## LaZr3Ge5Bi2 (P2/m)
ML-r²SCAN results
C66: 58.1 GPa

## AcFeGe2O7 (P21)
ML-r2SCAN+U results
C66: 47.5 GPa

## Mn2RbSe4 (P2/m)
ML-r²SCAN results
C66: 20.7 GPa

## Ca2Mg3Au2Si (Cm)
ML-r²SCAN results
C66: 28.4 GPa

## NbSe5 (Cmcm)
ML-r2SCAN+rVV10 results
C66: 5.6 GPa

## KRb7Mn16Fe8O48 (I-4m2)
ML-r2SCAN+U results
C66: 72.6 GPa

## NaS3SbZn (C2/c)
ML-r2SCAN+rVV10 results
C66: 16.6 GPa

## LaPd (Cmcm)
ML-r²SCAN results
C66: 16.4 GPa

## Au3Ca9NiPt9Si18 (P4mm)
ML-r²SCAN results
C66: 42.0 GPa

## cobalt(III) phosphate (CoPO4) (C2221)
ML-r2SCAN+U results
C66: 20.1 GPa

## AgCa2Cu (Amm2)
ML-r²SCAN results
C66: 21.4 GPa

## ordered Sr0.5Ca0.5Sn2 (Immm)
ML-r²SCAN results
C66: 22.2 GPa

## CuPtS2 (Pmmm)
ML-r²SCAN results
C66: 13.6 GPa

## I9Nb3Rb2 (C2/m)
ML-r2SCAN+rVV10 results
C66: 6.2 GPa

## CaCdTe2 (P-4m2)
ML-r2SCAN+rVV10 results
C66: 3.2 GPa

## ordered SrCaSi0.4Ge0.6Pd (Pmc21)
ML-r²SCAN results
C66: 24.9 GPa

## GeNSc2Zr (P4/mmm)
ML-r²SCAN results
C66: 66.1 GPa

## BCrMg2O5 (Pbam)
ML-r2SCAN+U results
C66: 96.1 GPa

## Cu2O5Pt (C2/c)
ML-r²SCAN results
C66: 76.3 GPa

## Ba2InIr4Si3 (P-4m2)
ML-r²SCAN results
C66: 65.0 GPa

## Mn3NiN4 (I-42m)
ML-r²SCAN results
C66: 65.5 GPa

## BiCrNO6 (P21)
ML-r2SCAN+U results
C66: 21.8 GPa

## Au2Ni2Zn (C2/m)
ML-r²SCAN results
C66: 64.0 GPa

## Sn3Sr3Zn2 (Immm)
ML-r²SCAN results
C66: 31.4 GPa